The numbers that follow are not calculations or measurements: all are machine-learned estimates of what the specified method would give. Some random noise has been added.

Note on the Sn–Nb complex (Sn_{Si}–Nb_{Si}) in zinc blende SiGe (an ordered alloy): association energy (neutral pair from neutral constituents, > 0 is attractive) with ML-hybrid DFT (HSE06) is 0.07 eV.
The table lists the ML-hybrid DFT (HSE06) total cluster binding energy for the vacancy-dopant cluster Bi2C2V in diamond cubic Si (Fd-3m) (remark: all defects neutral) as 4.7 eV.
For a Bi dopant on a Si site adjacent to a H interstitial in zinc-blende Si<sub>0.5</sub>Ge<sub>0.5</sub> (F-43m, an ordered alloy), the ML-hybrid DFT (HSE06) binding energy (positive if they attract) (between neutral defects) is 0.2 eV.
With ML-hybrid DFT (HSE06), the overall cluster binding energy (all species neutral, positive when more stable than the fully separated parts) for the Mg2P2V complex in diamond-cubic Ge (Fd-3m) is about 4.84 eV.
Within ML-hybrid DFT (HSE06), the E_b (positive = bound) for neutral pair from neutral constituents for an antimony–platinum defect pair (Sb_{Si}–Pt_{Si}) in zinc-blende SiGe (an ordered alloy) comes to 1.42 eV.
Question: For a complex of interstitial Al and interstitial Pt in diamond cubic Si, what is the binding energy for neutral pair from neutral constituents (positive = bound) in ML-hybrid DFT (HSE06)? Answer: 1.3 eV.
The entry for an O–Br defect pair (O_i–Br_Si) in silicon records the ML-hybrid DFT (HSE06) binding energy (positive if they attract) (between neutral defects) as about 1.3 eV.
Property: total association energy (energy released when the vacancy and all dopants come together, all species neutral); system: a vacant site bordered by one Sb and three As in substitutional positions in Si-I; ML-hybrid DFT (HSE06) value: 6.58 eV.
The ML-hybrid DFT (HSE06) functional places the binding energy for neutral pair from neutral constituents (energy cost of separating the pair) for a silver atom occupying a germanium lattice site neighboring an interstitial sodium atom in zincblende Si<sub>0.5</sub>Ge<sub>0.5</sub> (compositionally ordered alloy) at 1.44 eV.
If you need the attachment energy (one extra neutral interstitial joining a neutral cluster, positive if bound) for an interstitial Zn atom added to the dopant-decorated vacancy ZnV in diamond-cubic Ge (Fd-3m), ML-hybrid DFT (HSE06) gives 4.3 eV.
At the ML-hybrid DFT (HSE06) level, the complex binding energy for neutral pair from neutral constituents (isolated defects minus complex) for B on Si's site next to interstitial N in zinc-blende SiGe (F-43m, an ordered alloy) is 1.18 eV.
In ML-hybrid DFT (HSE06), the binding energy Eb for neutral defects (energy released on pairing) associated with the Y_Si-Coᵢ complex in Si is 2.0 eV.
